Machine-learning estimates, not calculations

1. ScPtSb (110) [F$\bar{4}$3m]/Si (110) [Fd$\bar{3}$m]: ML-r2SCAN+rVV10 interfacial work of separation 2.15 J m⁻²
2. Co$_2$Si (100) [Pnma]/MgTe$_2$ (110) [Pa$\bar{3}$]: ML-r2SCAN+rVV10 (remark: this method failed a lab check: work of separation) interfacial work of separation 2.43 J m⁻²
3. VIr$_3$ (100) [Pm$\bar{3}$m]/LaGa$_2$ (0001) [P6/mmm]: ML-r2SCAN+rVV10 interfacial work of separation 4.16 J m⁻²
4. Sr$_2$Si (001) [Pnma]/GdTaO$_4$ (001) [P2/c]: ML-r2SCAN+rVV10 interfacial work of separation 0.93 J m⁻²
5. Ni$_2$Si (100) [Pnma]/YCu$_5$ (0001) [P6/mmm]: ML-r2SCAN+rVV10 interfacial work of separation 3.36 J m⁻²
6. P63/mcm Sc5Ge3(10-10) on Cmcm InI(010): ML-r2SCAN+rVV10 (remark: this method failed a lab check: work of separation) interfacial work of separation 1.23 J m⁻²
7. HoRh (110) [Pm$\bar{3}$m]/SrCuAs (10$\bar{1}$2) [P6$_3$/mmc]: ML-r2SCAN+rVV10 (remark: this method failed a lab check: work of separation) interfacial work of separation 1.78 J m⁻²
8. Pt (111)/rock salt-type NaCl (110) interface: ML-r2SCAN+rVV10 (remark: this method failed a lab check: a work of adhesion's change between two substrates) interfacial work of separation 0.67 J m⁻²
9. NbGe$_2$ (10$\bar{1}$0) [P6$_2$22]/NbPd$_3$ (001) [I4/mmm]: ML-r2SCAN+rVV10 interfacial work of separation 3.69 J m⁻²
10. P63/mmc Hf3Al3C5(0001) on I4/mmm Gd2BiO2(101): ML-r2SCAN+rVV10 interfacial work of separation 1.97 J m⁻²
11. CoGe (001) [C2/m]/Ti$_2$InN (0001) [P6$_3$/mmc]: ML-r2SCAN+rVV10 interfacial work of separation 4.42 J m⁻²
12. C2/m TiO(001) on P4/mmm FePt(001): ML-r2SCAN+rVV10 interfacial work of separation 3.4 J m⁻²
13. CrB$_4$ (101) [Pnnm]/MoO$_2$ (100) [P4$_2$/mnm]: ML-r2SCAN+rVV10 interfacial work of separation 1.79 J m⁻²
14. P-3m1 Co2AlSi2(0001) on I-42d CuPN2(100): ML-r2SCAN+rVV10 (remark: this method failed a lab check: work of separation) interfacial work of separation 2.39 J m⁻²
15. ZrH$_2$ (101) [I4/mmm]/NdB$_6$ (111) [Pm$\bar{3}$m]: ML-r2SCAN+rVV10 interfacial work of separation 1.98 J m⁻²
16. Fm-3m CoSi2(111) on P63/mmc MoSe2(0001): ML-r2SCAN+rVV10 (remark: this method failed a lab check: work of separation) interfacial work of separation 0.46 J m⁻²
17. ZrRh$_3$ (111) [Pm$\bar{3}$m]/ScNi$_2$ (110) [Fd$\bar{3}$m]: ML-r2SCAN+rVV10 interfacial work of separation 4.3 J m⁻²
18. WSi$_2$ (101) [I4/mmm]/GeTe (111) [Fm$\bar{3}$m]: ML-r2SCAN+rVV10 (remark: this method failed a lab check: work of separation) interfacial work of separation 1.27 J m⁻²
19. NdSe (100) [Fm$\bar{3}$m]/MgPd (100) [Pm$\bar{3}$m]: ML-r2SCAN+rVV10 interfacial work of separation 1.89 J m⁻²
20. Hf (0001)/scheelite-type CaMoO$_4$ (112) interface: ML-r2SCAN+rVV10 (remark: this method failed a lab check: a work of adhesion's change between two substrates) interfacial work of separation 2.97 J m⁻²
21. C2/m Nb2Se(001) on Pm-3m NdCd(100): ML-r2SCAN+rVV10 interfacial work of separation 1.91 J m⁻²
22. ScPt (111) [Pm$\bar{3}$m]/AuSn (10$\bar{1}$1) [P6$_3$/mmc]: ML-r2SCAN+rVV10 interfacial work of separation 2.48 J m⁻²
23. NiSb (10$\bar{1}$0) [P6$_3$/mmc]/LiBr (100) [Fm$\bar{3}$m]: ML-r2SCAN+rVV10 (remark: this method failed a lab check: work of separation) interfacial work of separation 0.23 J m⁻²
24. Au$_2$O$_3$ (100) [Fdd2]/YCuS$_2$ (100) [Pnma]: ML-r2SCAN+rVV10 interfacial work of separation 2.76 J m⁻²